Hf3TiS6 in P6322, Hf and Ti on each other's sites, charge: 0 / ML-r2SCAN meta-GGA / swap energy ΔE_swap for two nearby atoms 0.44 eV
C16H12Tl2O6 in P21/c, N-on-O substitution / ML-DD-RSH-CAM (remark: further charges may be stable) / (0/-1) charge transition level above the VBM 2.82 eV
Ti2NbSn in Cmcm, (010) surface / ML-r2SCAN meta-GGA / work function Φ 4.58 eV
Sn2La2Se7 in Fd-3m / ML-r2SCAN meta-GGA / average linear thermal expansion coefficient at room temperature 11.9 ppm/°C